All results below come from a machine-learned surrogate that estimates what the named method would give; none is a calculation or measurement. Some random noise has been added.

Going by ML-estimated DFT-r2SCAN, the interface segregation energy (lowest-energy interface site minus semiconductor bulk site) for an extra carbon atom between lattice sites at the Ge(111) face beneath a layer of Gd₃Si₅ (remark: an idealized interface) should be -3.3 eV.
In this work, the segregation energy per atom (most stable interface position minus a position inside the semiconductor) for one tungsten atom in an interstitial position at the interface of PtSi on Ge(110) (remark: an idealized interface) at the ML-estimated DFT-r2SCAN level is -3.55 eV.
We consider amorphous Tm₀.₇Al₀.₃O₀.₉₁N₀.₃₉ on SiGe₃(001) with one vanadium atom in an interstitial position at the interface (remark: an idealized interface; a learned potential made the glass), for which the ML-estimated DFT-r2SCAN segregation energy (final minus initial energy as the dopant leaves the semiconductor interior for the best interface site) is about -5.7 eV.
Entry for the gallium-on-Si substitution at the SiGe(110) face beneath a layer of Nb₃Ge (A15) (remark: an idealized interface): ML-estimated DFT-r2SCAN interfacial segregation energy (energy at the preferred interface site, taking the semiconductor interior as zero) = about -0.4 eV.
Using ML-estimated DFT-r2SCAN, we find that the dopant segregation energy (positive if the dopant prefers the semiconductor interior to every interface site) for phosphorus at a site normally held by Si sitting between the amorphous Y₀.₈Al₀.₂O₁.₅ film and the Si(001) surface (remark: an idealized interface; a learned potential made the glass) is about -0.68 eV.
Entry for an interface between ScGe and SiGe(001) containing substitutional tin on the Si site (remark: an idealized interface): ML-estimated DFT-r2SCAN interface segregation energy (lowest-energy interface site minus semiconductor bulk site) = 0.11 eV.
The ML-estimated DFT-r2SCAN segregation energy per dopant atom for ruthenium at an interstitial site at the interface between TaSi₂ and Ge(110) (remark: an idealized interface) is -3.2 eV.
Property: bulk-to-interface segregation energy; system: interstitial oxygen at the interface of Er on Si(001) (remark: an idealized interface); ML-estimated DFT-r2SCAN value: -3.4 eV.
The ML-estimated DFT-r2SCAN functional places the segregation energy for sulfur on a host lattice site at the interface of Yb₃Ge₅ (AlB2 type with ordered vacancies) on Si(111) (remark: an idealized interface) at -1.64 eV.
Result for substitutional aluminum at the interface of Pt₂Ge on Ge(111) (remark: an idealized interface), ML-estimated DFT-r2SCAN level, interface segregation energy (lowest-energy interface site minus semiconductor bulk site): -1.12 eV.
With the ML-estimated DFT-r2SCAN functional, the minimum segregation energy (interface minus semiconductor interior, at the most favourable site) for zinc on the Si sublattice where IrO₂ meets SiGe(001) (remark: an idealized interface) works out to -1.2 eV.
